Machine-learning estimates, not calculations

Calculations on mobile interstitial Ar with charge 0 in ZnO (wurtzite) with ML-r2SCAN yield a long-range migration barrier of 0.7 eV.

With ML-estimated r2SCAN, we obtain for Cd migration by the vacancy mechanism in Rh (space group Fm-3m) (fcc, on Rh's site, paired with a vacancy of Rh) a diffusion barrier of 1.94 eV.

Calculations on Ni interstitial in charge state 0 in LaAlO3 (space group R-3c) (rhombohedral) with estimated r2SCAN yield a migration barrier of 1.14 eV.

With ML-predicted r2SCAN, we obtain for B(i) carrying total charge +1 in HfO2 (monoclinic) a kinetic barrier to long-range diffusion of 1.24 eV.

With ML-estimated HSE06, we obtain for interstitial As atoms, q = 0 in AlN (wurtzite) an energy barrier for diffusion (excluding formation) of 1.22 eV.

With ML-r2SCAN, we obtain for vacancy-assisted Se on N sites (with V_N) in TiN (rock-salt) a migration barrier of 3.8 eV.

With ML-predicted r2SCAN, we obtain for C migration by the interstitial mechanism in Y3Al5O12 (space group Ia-3d) (garnet, charge +4) an energy barrier for diffusion (excluding formation) of 1.4 eV.

With ML-HSE06, we obtain for diffusing As interstitials in the +5 charge state in La2O3 (space group P-3m1) (hexagonal) a migration barrier of 2.06 eV.

With ML-predicted r2SCAN, we obtain for migration of interstitial Hf in BAs (space group F-43m) (zinc-blende, charge +2) a migration barrier of 2.65 eV.

Calculations on the Ar interstitial, q = 0 in Hf0.5Zr0.5O2 in hafnia's polar orthorhombic form, with Hf and Zr in alternate (001) planes with ML-HSE06 yield a rate-limiting migration barrier of 1.56 eV.

With ML-estimated HSE06, we obtain for O-site Br with an adjacent O vacancy in charge state +1 in Ga2O3 (space group C2/m) (β-phase) a hopping barrier for long-range diffusion of 3.74 eV.

Calculations on vacancy-mediated C_Al (V_Al partner) in charge state -2 in zinc-blende AlAs with ML-HSE06 yield a migration barrier of 3.08 eV.